Surrogate-model predictions

Formula; Method; Remark; W_sep [J/m^2]
delafossite PtCoO2(11-20) with a tetragonal NbP(101) overlayer; ML-estimated r²SCAN+rVV10; -; 2.8
C2/c Ba2ZnO3(001) on F-43m AlAs(100); ML-estimated r²SCAN+rVV10; -; 1.5
Pm-3m PrB6(111) on P63/mmc Na3As(0001); ML-estimated r²SCAN+rVV10; this method failed a lab check: work of separation; 0.5
hexagonal CaIn2P2(0001) with a cubic ScSb(100) overlayer; ML-estimated r²SCAN+rVV10; this method failed a lab check: work of separation; 1.2
orthorhombic Sr3Sn2O7(100) with a rhombohedral NiS(02-21) overlayer; ML-estimated r²SCAN+rVV10; this method failed a lab check: work of separation; 0.7
cubic TiIr3(111) with a tetragonal Mo5Ge3(101) overlayer; ML-estimated r²SCAN+rVV10; -; 4.6
α-SnWO4(010) with an orthorhombic Si2N2O(100) overlayer; ML-estimated r²SCAN+rVV10; -; 1.4
cubic GeTe(111) with a hexagonal MnAs(10-10) overlayer; ML-estimated r²SCAN+rVV10; this method failed a lab check: work of separation; 0.7
cubic SrZrO3(110) with a hexagonal Hf(0001) overlayer; ML-estimated r²SCAN+rVV10; this method failed a lab check: work of separation; 2.4
P42/mnm RuO2(110) on Pm-3m NiAl(110); ML-estimated r²SCAN+rVV10; -; 2.6
trigonal Sc2C(01-11) with a cementite-type Cr3C(011) overlayer; ML-estimated r²SCAN+rVV10; -; 3.8
L12 ThRh3(100) with a fcc Co(100) overlayer; ML-estimated r²SCAN+rVV10; -; 4.8
tetragonal Zr3Ge(100) with a fcc Pt(100) overlayer; ML-estimated r²SCAN+rVV10; -; 5.7
Hf(0001) on Zr-ended CaZrO3(010) (orthorhombic perovskite structure); ML-estimated r²SCAN+rVV10; this method failed a lab check: a work of adhesion's change between two substrates; 2.2
Pnma Co2Si(001) on P4/mmm CoPt(100); ML-estimated r²SCAN+rVV10; -; 5
TaN(10-11) (P-62m) with a B2 TbMg(110) overlayer; ML-estimated r²SCAN+rVV10; -; 2.7
molybdite-structured MoO3(100)/Cu3Au(111) interface; ML-estimated r²SCAN+rVV10; this method failed a lab check: a work of adhesion's change between two substrates; 0.8
P63/mmc Ru(0001) on I4122 CdAs2(100); ML-estimated r²SCAN+rVV10; this method failed a lab check: work of separation; 2.2
P213 RhSi(110) on Immm Rb2PtS2(001); ML-estimated r²SCAN+rVV10; this method failed a lab check: work of separation; 0.5
P63/mmc BaAgP(0001) on R-3m Bi2Te2Se(0001); ML-estimated r²SCAN+rVV10; -; 0.8
tetragonal Cu2WS4(001) with a rhombohedral LaAlO3(01-12) overlayer; ML-estimated r²SCAN+rVV10; -; 0.3
cubic LiZn(110) with a cubic FeNi3(110) overlayer; ML-estimated r²SCAN+rVV10; -; 3.2
rhombohedral Ba3Nb2O8(01-12) with an orthorhombic BiTi8O7(010) overlayer; ML-estimated r²SCAN+rVV10; this method failed a lab check: work of separation; 1
rhombohedral ZnGeO3(0001) with a paraelectric BaAl2O4(10-10) overlayer; ML-estimated r²SCAN+rVV10; -; 1.7
α-MoGe2(001) with an α-Pt2Si(101) overlayer; ML-estimated r²SCAN+rVV10; -; 3
cubic K2Pt(110) with a hexagonal V2AlC(0001) overlayer; ML-estimated r²SCAN+rVV10; this method failed a lab check: work of separation; 1.8
hexagonal AlN(11-20) with an orthorhombic HfSi(210) overlayer; ML-estimated r²SCAN+rVV10; this method failed a lab check: work of separation; 2.2
P6/mmm TiB2(10-12) on P63/mmc Li3P(10-10); ML-estimated r²SCAN+rVV10; this method failed a lab check: work of separation; 1.8
orthorhombic LiB3O5(100) with a rock-salt NaH(100) overlayer; ML-estimated r²SCAN+rVV10; -; 0.5
trigonal Ag2BaS2(10-11) with an orthorhombic Ni3B(001) overlayer; ML-estimated r²SCAN+rVV10; this method failed a lab check: work of separation; 2
P4/mmm MnAl(001) on R-3c InF3(11-20); ML-estimated r²SCAN+rVV10; this method failed a lab check: work of separation; 2.3
P63/mmc PtSb(10-10) on Im-3m W(110); ML-estimated r²SCAN+rVV10; -; 2.8